These calculated values have been blurred a little, so none is exact

1. diamond-cubic Ge (Fd-3m), P substituting for Ge adjacent to substitutional Sb on the Ge site: approximate HSE06 ε(+2/0) above the valence band maximum 1.13 eV
2. zircon-type ZrSiO4, La_Zr-V_O complex: approximate HSE06 binding energy (positive if they attract) (between neutral defects) 3.32 eV
3. Mo (Im-3m), tin migration by the vacancy mechanism, bcc, on Mo's site, paired with a vacancy of Mo: approximate r2SCAN energy barrier for diffusion (excluding formation) (in all three dimensions) 1.28 eV
4. monoclinic HfO2 (P21/c), complex of Mg substituting for Hf and a Si atom occupying a Hf site: approximate HSE06 (remark: the host may rearrange around Mg_Hf–Si_Hf(0)) binding energy (attraction positive) for Mg_Hf(0) + Si_Hf(0) → Mg_Hf–Si_Hf(0) 0.8 eV
5. α-Al2O3, substitutional C on the O site paired with the Zn_Al substitutional defect at nearest-neighbour distance: approximate HSE06 (remark: C_O–Zn_Al(-2) is lower with its parts further apart) thermodynamic charge transition level (-1/-2) from the valence band 4.95 eV
6. GaAs (F-43m), interstitially diffusing Si, q = +2, zinc-blende: approximate r2SCAN diffusion barrier (in all three dimensions) 0.71 eV
7. baddeleyite (ZrO2), Ca on the Zr sublattice with Si at a site normally held by Zr as its nearest neighbour: approximate HSE06 (remark: some electrons of Ca_Zr–Si_Zr(-3) may be the host's own) ε(-2/-3) − E_V 4.72 eV
8. β-Ga2O3 (C2/m), nearest-neighbour pair of the Ga interstitial and S substituting for O: approximate HSE06 (remark: S_O–Ga_i(+5) may not be converged) pair binding energy at total charge +5 -0.97 eV